ML estimates for real and hypothetical materials (not first-principles results)

compound; space group; method; cell volume per atom [A^3/atom]
Mo2 N5 Sc1; Cmcm; ML-r²SCAN; 12.6
Au1 Ni2 Zr1; P4/mmm; ML-r²SCAN; 14.6
Ga2 O5 Zn2; Cmc21; ML-r²SCAN; 11.4
Cu1 Ga1 Ge2 Sr1; I-4m2; ML-r²SCAN; 19.7